Surrogate-model predictions

[surrogate HSE06] bixbyite In2O3, Mn_i defect paired with a vacancy on the O sublattice at nearest-neighbour distance: binding energy associated with v_O(+2) + Mn_i(+1) → v_O–Mn_i(+3) = -0.23 eV
[ML-HSE06] ferroelectric orthorhombic HfO2, Mg on Hf's site next to interstitial Na (remark: shallow levels aren't counted): ε(+1/-1) above the valence band maximum = 0.96 eV
[estimated r2SCAN] BeO in P63mc, interstitially diffusing Sb [-1], wurtzite: migration enthalpy = 1.5 eV
[ML-HSE06] cubic BN, Re_B-Si_B complex (remark: shallow levels aren't counted): ε(-1/-2) measured down from the conduction band edge = 0.06 eV
[estimated HSE06] HfZrO4 in Pc, substitutional Ga on the Hf site immediately neighbouring one Be atom in place of a host Hf atom, an ordered alloy: Fermi-level-dependent binding energy at the host's own trapped hole's level = 1.03 eV
[ML-estimated HSE06] hafnon, HfSiO4, Sn atom occupying a Hf site beside Sn at a Hf site: binding energy (positive if they attract) (Sn_Hf(0) + Sn_Hf(+1) → Sn_Hf–Sn_Hf(+1)) = -0.04 eV
[estimated HSE06] rutile SnO2 in P42/mnm, nearest-neighbor pair of interstitial N and Li replacing a Sn atom: binding energy (positive if they attract) (between neutral defects) = 4.92 eV
[estimated HSE06] low quartz (SiO2), complex of Ge replacing a Si atom and interstitial Li: binding energy with the Fermi level at the valence band's top = 0.02 eV
[ML-estimated HSE06] silicon, Si vacancy in the first coordination shell of an extra C atom between lattice sites (remark: shallow levels aren't counted): transition level below conduction band (+1/0) = 0.87 eV
[ML-estimated HSE06] quartz-type GeO2, V_O-Li_i complex: pair binding energy at total charge -1 = 0.56 eV
[ML-estimated HSE06] β-Si3N4, C on N's site next to Sc on Si's site (remark: shallow levels aren't counted): 0/-1 thermodynamic level (from VBM) = 2.03 eV
[ML-estimated HSE06] 3C-SiC, hafnium atom occupying a carbon site paired with a sulfur atom occupying a carbon site (remark: shallow levels aren't counted): ε(+4/+3) referenced to the valence band edge = 0.02 eV